Neural-network predictions for possibly hypothetical materials

We ran ML-r2SCAN+rVV10 on the (0001) surface of BiSiSe3 in P-31m and found that its ionisation energy is 5.81 eV.